Estimates, from a fitted model

ML-estimated band gap [eV]:
Nd3GaSe6: 1.80
Sr3V2Te4O16: 2.92
NaNdIn4S8: 1.99
KMnS3: 1.69
Nd6S4N3Cl: 2.07
Ca4InNbO8: 4.07
Cu2Ge0.75Sn0.25S3: 1.51
Cs0.75Ba0.25MnBi: 0.40